Neural-network predictions for known or invented materials (not first-principles results)

Q: What does ML-r²SCAN with hybrid band edges give for an InGaAs2 channel with an amorphous Sm2Si2O7 dielectric (remark: a learned potential made the glass; this method failed a lab check; 4f levels left out)?
A: The ΔEc (Sm2Si2O7 relative to InGaAs2) is 3.5 eV.

Task: estimate the ML-r²SCAN with hybrid band edges result for a Ge channel with an amorphous Sc0.9Nd0.1O1.5 dielectric (remark: a learned potential made the glass; this method failed a lab check; 4f levels left out).
Answer: ΔEc (Sc0.9Nd0.1O1.5 relative to Ge) 2.7 eV